Neural-network predictions for possibly hypothetical materials (not calculations)

We ran ML-r2SCAN on a neutral Pt vacancy in Ag2Pt3Pd (space group R-3m) (Pt-rich) and found that its formation energy E_f is 1.25 eV. We ran ML-HSE06 on neutral v_O in trigonal NiO3P (space group P-31m) (O-rich conditions) and found that its formation energy E_f is 4.48 eV. When a neutral S vacancy in AgPd3S4 (space group P42/m) (S-rich) is calculated with ML-r2SCAN, the formation energy E_f is 2.25 eV. We ran ML-r2SCAN on neutral v_O in triclinic Cd16Ir15O48 (space group P-1) (O-rich conditions) and found that its formation energy E_f is 2.21 eV. We ran ML-r2SCAN on a neutral Ni vacancy in Ta2NiGe (space group P-1) (Ni-rich) and found that its formation energy E_f is 1.69 eV. We ran ML-r2SCAN on a neutral Tl vacancy in Bi4CoTl3 (space group P4/mmm) (Tl-rich) and found that its formation energy E_f is 0.37 eV. We ran ML-r2SCAN+rVV10 on neutral v_Nb in monoclinic Ge2NbO6 (space group P21/c) (Nb-rich conditions) and found that its formation energy E_f is 5.26 eV. We ran ML-r2SCAN on neutral v_Zr in hexagonal GeOsZr (space group P-62m) (Zr-rich conditions) and found that its formation energy E_f is 3.65 eV. When a neutral P vacancy in CuGa3P2Te2 (space group P-4m2) (P-rich) is calculated with ML-r2SCAN, the formation energy E_f is 3.23 eV. We ran ML-r2SCAN+rVV10 on neutral v_Ag in monoclinic AgTe2Tl3 (space group P21/c) (Ag-rich conditions) and found that its formation energy E_f is 0.42 eV. When neutral v_Ti in tetragonal Fe3RuTi4 (space group P4/mmm) (Ti-rich conditions) is calculated with ML-r2SCAN, the formation energy E_f is 3.35 eV. We ran ML-r2SCAN+rVV10 on a neutral As vacancy in Sr4As3 (space group I-43d) (As-rich) and found that its formation energy E_f is 1.84 eV.